At the ML model of the study of adsorption in HSE06+D4 (starting from r2SCAN+rVV10's structures) level, monoclinic La3Au5S (001) in C2/m, no. 12 shows a HSE06+D4 adsorption energy of oxygen of -0.5 eV.